Surrogate-model predictions (not first-principles results):

We ran ML-RPBE on the In1 Sb1 Th2(100) surface [Fm3̄m] and found that its RPBE ΔE_ads(*C) is 2.25 eV.
When the Ge1 Li1 Ta1(001) surface [Pnma] is calculated with ML-r2SCAN, the CH₃ adsorption energy using the regularized-restored SCAN (r²SCAN) functional is -0.16 eV.
When the Ag8 Au1(211) surface [Imma] is calculated with ML-r2SCAN, the chlorine adsorption energy calculated with the r²SCAN functional is -1.04 eV.
We ran ML-RPBE on the Bi1 Nb1 Ni1(210) surface [Pnma] and found that its RPBE ΔE_ads(*H) is -0.54 eV.
When the Fe1 Mn2 N3(001) surface [I4/mmm] is calculated with ML-RPBE, the RPBE-calculated adsorption energy E_ads for OH is 0.44 eV.
We ran ML-RPBE on the (112) surface of Zr5TcIn4 [P4/mmm] and found that its RPBE ΔE_ads(*O) is -2.47 eV.
We ran ML-RPBE on the (11-20) surface of Hf2In4Ga7Ge2Rh3 [P3m1] and found that its RPBE ΔE_ads(*O) is -1.12 eV.
When the C2 Ca1 O6 Zn1(010) surface [C2/c] is calculated with an ML model of the study of adsorption in HSE06 (starting from r2SCAN+rVV10's structures), the HSE06 ΔE_ads(O) is 3.59 eV.
When the Be2 Ge3 Mg3 N9 Sb1(43̄0) surface [P1] is calculated with ML-RPBE, the RPBE ΔE_ads(*N) is 1.24 eV.
We ran ML-RPBE on the Fe1 Hf1 Si1(101) surface [Pnma] and found that its RPBE ΔE_ads(*Cl) is -2.37 eV.
We ran ML-r2SCAN on the C1 Zr1(100) surface [Fm3̄m] and found that its chlorine adsorption energy calculated with the r²SCAN functional is -1.13 eV.
When the Cd2 Ti4 Zn3(103) surface [I4/mmm] is calculated with an ML model of the study of adsorption in HSE06+D4 (starting from r2SCAN's structures), the adsorption energy ΔE_H calculated with HSE06+D4 is -1.20 eV.
When the Bi4 Ir4 S3 Se1(010) surface [Pca2₁] is calculated with ML-RPBE, the RPBE ΔE_ads(*H) is -0.35 eV.
When the In1 Sc1 Y6(112) surface [P4/mmm] is calculated with ML-RPBE, the RPBE ΔE_ads(*Cl) is -2.99 eV.
We ran ML-r2SCAN on the Bi3 Hf2 Zr1(101̄2) surface [P3̄m1] and found that its hydrogen adsorption energy calculated with the r²SCAN functional is -0.79 eV.
When the As1 Cr1 Sc10 Se15 V1(001) surface [Pm] is calculated with ML-r2SCAN, the nitrogen adsorption energy calculated with the r²SCAN functional is -0.18 eV.
We ran ML-RPBE on the Ag9 Nd2 Ni9 Si4(100) surface [I4mm] and found that its RPBE-calculated adsorption energy E_ads for COOH is -1.20 eV.
We ran ML-RPBE on the Se19 Sn3 V15(101̄) surface [P2₁/m] and found that its RPBE-calculated adsorption energy E_ads for CO is -0.75 eV.
When the Ge2 O5 S1(023) surface [Cmcm] is calculated with an ML model of the study of adsorption in HSE06 (starting from r2SCAN's structures), the HSE06 adsorption energy of H₂O is -0.61 eV.
We ran ML-RPBE on the (010) surface of LiTaGeO5 [Pnma] and found that its RPBE ΔE_ads(*S) is 1.30 eV.
When the Ga2 In7 Pd1 Si8 Sn1(110) surface [I4/mmm] is calculated with ML-r2SCAN, the hydrogen adsorption energy calculated with the r²SCAN functional is -0.40 eV.
When the C1 Si1 Zr2(101̄0) surface [P6₃/mmc] is calculated with ML-RPBE, the RPBE-calculated adsorption energy E_ads for CO is -1.24 eV.
We ran an ML model of the study of adsorption in HSE06+D4 (starting from r2SCAN's structures) on the Ag5 Co2 Ga4 P4(001) surface [C2/m] and found that its adsorption energy ΔE_H calculated with HSE06+D4 is 0.04 eV.
We ran ML-RPBE on the (031) surface of Sc2CuGe [Amm2] and found that its RPBE ΔE_ads(*H) is -0.81 eV.
We ran an ML model of the study of adsorption in HSE06+D4 (starting from r2SCAN's structures) on the Sn2 Ti1(116) surface [I4₁/amd] and found that its adsorption energy ΔE_N calculated with HSE06+D4 is -1.46 eV.
When the B2 Ni9 Si4(110) surface [I4̄2m] is calculated with an ML model of the study of adsorption in HSE06+D4 (starting from r2SCAN's structures), the adsorption energy ΔE_S calculated with HSE06+D4 is -1.76 eV.
When the ordered Hg₀.₇₅Cd₀.₂₅Te(100) surface [P4̄3m] is calculated with ML-RPBE, the RPBE ΔE_ads(*H) is 1.17 eV.
We ran an ML model of the study of adsorption in HSE06 (starting from r2SCAN's structures) on the (100) surface of TlBiN2 [Fd-3m] and found that its HSE06 adsorption energy of CO is -0.77 eV.
When the As1 Rb1 Re1 Te7 W5(001) surface [P1] is calculated with ML-RPBE, the RPBE ΔE_ads(*C) is 3.30 eV.
When the Fe1 Ga8 Tb2(101) surface [P4/mmm] is calculated with ML-RPBE, the RPBE ΔE_ads(*O) is -0.93 eV.
We ran an ML model of the study of adsorption in HSE06 (starting from r2SCAN+rVV10's structures) on the Pt3 Ti2 Zn1(0001) surface [P6₃/mmc] and found that its HSE06 ΔE_ads(Cl) is -1.58 eV.
When the Co1 Pd7 Si8(001) surface [P1̄] is calculated with ML-RPBE, the RPBE ΔE_ads(*H) is -0.32 eV.